These calculated values have been blurred a little, so none is exact

According to approximate HSE06, the C_N-V_Ga pair in wurtzite GaN (remark: C_N–v_Ga(+2) can rearrange into a lower defect; C_N–v_Ga can rearrange into a lower defect) has a stabilization energy of the pair in C_N(+1) + v_Ga(+1) → C_N–v_Ga(+2) of 5.38 eV.

At the approximate HSE06 level, a complex of B replacing a Si atom and Sn replacing a Si atom in silicon shows a neutral complex dissociation energy of 0.4 eV.

At the approximate HSE06 level, the first-neighbour pair formed by substitutional Ga on the Si site and a single Ti atom replacing Si in 4H-SiC shows a charge-neutral pair binding energy of 0.21 eV.

According to approximate HSE06, the nearest-neighbour configuration of the La-on-Hf substitution and substitutional F on the O site in HfO2 in Pca21 has a binding energy of the -2 complex of 0.76 eV.

According to approximate HSE06, a complex of a vacant S site and substitutional C on the S site at nearest-neighbour separation in 2H-WS2 in P63/mmc has a neutral binding energy of 1.3 eV.

At the approximate HSE06 level, a V_O vacancy beside a F atom occupying an O site in θ-Al2O3 shows a Fermi-level-dependent binding energy at mid-gap of -0.06 eV.

According to approximate HSE06, Al on Ga's site next to a vacancy of In in crystalline InGaZnO4, with Ga and Zn ordered in rows (remark: the host may rearrange around Al_Ga–v_In(0); Al_Ga–v_In can rearrange into a lower defect; the host may rearrange around v_In(0)) has a binding energy (positive if they attract) (Al_Ga(0) + v_In(0) → Al_Ga–v_In(0)) of -0.01 eV.

According to approximate HSE06, P on Si's site next to Ti on Si's site in beta-Si3N4 has a binding energy for P_Si(+1) + Ti_Si(-1) → P_Si–Ti_Si(0) of 0.56 eV.